Surrogate-model predictions

With surrogate r²SCAN+rVV10, we obtain for a nickel ditelluride (0001)/ScPt₃ (111) stack a work of separation (WoS) of 2 J m-2. Calculations on Fm-3m PaN(100) on Immm Ti3B4(001) with surrogate r²SCAN+rVV10 yield a work of separation (WoS) of 1.9 J m-2.